Estimated by a model fitted to DFT

cuprite cuprous oxide, interstitial nitrogen adjacent to a lithium dopant on a copper site (N_i–Li_Cu); estimated DFT-HSE06; complex binding energy for Li_Cu (q = 0) + N_i (q = +2) ⇌ (Li_Cu–N_i) (q = +2) (positive means attraction): 0.67 eV
cubic indium oxide, oxygen self-interstitial adjacent to interstitial cobalt (O_i–Co_i); surrogate DFT-HSE06; complex binding energy for Co_i (q = +1) + O_i (q = 0) + e⁻ ⇌ (Co_i–O_i) (q = 0) (positive means attraction): 1.71 eV
4H-silicon carbide, interstitial oxygen adjacent to interstitial iron (O_i–Fe_i); ML-estimated DFT-HSE06; complex binding energy for Fe_i (q = 0) + O_i (q = 0) ⇌ (Fe_i–O_i) (q = 0) (positive means attraction): 1.15 eV
cubic diamond (carbon), interstitial hydrogen adjacent to a substitutional vanadium atom; surrogate DFT-HSE06; complex binding energy for neutral pair from neutral constituents (positive means attraction): 1.9 eV
w-aluminum nitride, nitrogen self-interstitial adjacent to an iron dopant on an aluminum site (N_i–Fe_Al); ML-estimated DFT-HSE06; complex binding energy for Fe_Al (q = -1) + N_i (q = -3) ⇌ (Fe_Al–N_i) (q = -4) (positive means attraction): -0.54 eV
ZB indium phosphide, titanium dopant on an indium site adjacent to a copper dopant on an indium site (TiIn–CuIn); ML-estimated DFT-HSE06; complex binding energy for EF = Ev + Eg/2 (positive means attraction): 0.64 eV
monoclinic hafnium oxide, lutetium dopant on a hafnium site adjacent to an iron dopant on a hafnium site (LuHf–FeHf); ML-predicted DFT-HSE06; complex binding energy for neutral pair from neutral constituents (positive means attraction): 0.68 eV
α-alumina, tin dopant on an aluminum site adjacent to a molybdenum dopant on an aluminum site (SnAl–MoAl); ML-predicted DFT-HSE06; complex binding energy for neutral pair from neutral constituents (positive means attraction): 0.67 eV
diamond cubic silicon (Fd-3m, #227), interstitial nickel adjacent to interstitial manganese (Ni_i–Mn_i); ML-estimated DFT-HSE06; complex binding energy for Mn_i (q = +1) + Ni_i (q = 0) ⇌ (Mn_i–Ni_i) (q = +1) (positive means attraction): 0.32 eV
zinc blende Si0.5Ge0.5, selenium dopant on a germanium site adjacent to an indium dopant on a silicon site (SeGe–InSi), an ordered alloy; ML-estimated DFT-HSE06; complex binding energy for p-type limit, EF = Ev (positive means attraction): 1.21 eV
diamond-cubic germanium, substitutional zinc atom adjacent to a substitutional bismuth atom (ZnGe–BiGe); estimated DFT-HSE06; complex binding energy for neutral pair from neutral constituents (positive means attraction): 1.55 eV
zinc blende boron nitride, carbon dopant on a nitrogen site adjacent to a silver dopant on a boron site (CN–AgB); surrogate DFT-HSE06; complex binding energy for Ag_B (q = +1) + C_N (q = +1) ⇌ (Ag_B–C_N) (q = +2) (positive means attraction): 2.6 eV